ML estimates for real and hypothetical materials (not first-principles results)

Ca2AlN2H (space group Pnma), (0 0 1) face
functional: ML-r²SCAN
surface energy: 1.07 J/m²

Cu2ZnCS4 (space group I-42m), (3 0 1) face
functional: ML-r2SCAN+rVV10
surface energy: 0.60 J/m²

LuS2 (space group P21/c), (101) surface
functional: ML-r2SCAN+rVV10
surface energy: 0.85 J/m²

CaCBr3 (space group Pmc2_1), (1 0 1) face
functional: ML-r²SCAN
surface energy: 0.11 J/m²

KNaBa2H2F4 (space group Pm), (0 1 1) face
functional: ML-r²SCAN
surface energy: 0.40 J/m²

HfTi7Mn8Ga8Ru8 (space group F-43m), (1 1 0) face
functional: ML-r²SCAN
surface energy: 1.96 J/m²

Cu6GaSn (space group P-6m2), (0001) face
functional: ML-r²SCAN
surface energy: 1.09 J/m²

Fe (space group Im-3m), (211) surface
functional: ML-r2SCAN+rVV10
surface energy: 2.95 J/m²

Ag2CdGeSe4 (space group P-1), (-1 1 3) face
functional: ML-r²SCAN
surface energy: 0.27 J/m²

KZnSb2 (space group Pmmn), (1 0 1) face
functional: ML-r2SCAN+rVV10
surface energy: 0.38 J/m²

EuCu2O4 (space group I4_1/a), (1 0 1) face
functional: ML-r²SCAN
surface energy: 1.42 J/m²

Nb6V3Si4B2 (space group P1), (0 1 0) face
functional: ML-r²SCAN
surface energy: 2.76 J/m²

Ca5Ni6Ge6 (space group Im-3m), (1 1 1) face
functional: ML-r²SCAN
surface energy: 1.09 J/m²

CuGe2P3 (space group Cc), (13-1) surface
functional: ML-PBEsol
surface energy: 0.93 J/m²

Ho2YAg (space group P2_1/m), (1 0 -1) face
functional: ML-PBEsol
surface energy: 1.10 J/m²

YGe3 (space group Cmcm), (130) surface
functional: ML-r²SCAN
surface energy: 0.92 J/m²

CrV5F24 (space group P2), (110) surface
functional: ML-r2SCAN+rVV10
surface energy: 0.33 J/m²

Hg4ZnS5 (space group I-4m2), (0 0 1) face
functional: ML-r2SCAN+rVV10
surface energy: 0.33 J/m²

Ba2ZnH6 (space group P-3m1), (10-11) face
functional: ML-r²SCAN
surface energy: 0.43 J/m²

Nb7Zn6 (space group R-3m), (0001) face
functional: ML-r²SCAN
surface energy: 2.14 J/m²

Zr3WRe5 (space group R-3), (01-15) face
functional: ML-r²SCAN
surface energy: 3.08 J/m²

Pt2TiO6 (space group Cmmm), (1 1 0) face
functional: ML-r²SCAN
surface energy: 1.45 J/m²

Sc3Pd (space group P6_3/mmc), (0001) face
functional: ML-r²SCAN
surface energy: 1.25 J/m²

LuSb15Cl48 (space group Cm), (0 0 1) face
functional: ML-r2SCAN+rVV10
surface energy: 0.14 J/m²

InRbBr4 (space group P2_1/c), (0 1 1) face
functional: ML-r2SCAN+rVV10
surface energy: 0.14 J/m²

Mg2InTe3 (space group Cc), (22-1) surface
functional: ML-r2SCAN+rVV10
surface energy: 0.41 J/m²

CaMg2Sb2 (space group P63/mmc), (10-14) surface
functional: ML-r2SCAN+rVV10
surface energy: 0.67 J/m²

Sr3ScMn2B3O13 (space group R-3), (20-25) surface
functional: ML-r²SCAN
surface energy: 1.14 J/m²

Ta2Sb (space group P-31m), (10-11) surface
functional: ML-r²SCAN
surface energy: 1.38 J/m²

La4Co3Sn5Ge5Pd3 (space group P4/nmm), (110) surface
functional: ML-r²SCAN
surface energy: 1.08 J/m²

Sr3Mg3Ti2Ge4O18 (space group P1), (2 -1 5) face
functional: ML-r²SCAN
surface energy: 1.10 J/m²

LiGaAl2O5 (space group Ima2), (010) surface
functional: ML-r²SCAN
surface energy: 1.51 J/m²